# Output of a DFT surrogate for possibly hypothetical materials (not simulated directly)

Within ML-PBEsol+U, RhFe5O8 [F-43m, no. 216] is found to have an ionic contribution to the dielectric constant of 10.2.

ScHfFe3Al [P63mc] was studied in ML-r²SCAN, where its interband contribution to ε2 at 1.5 eV equals 31.1.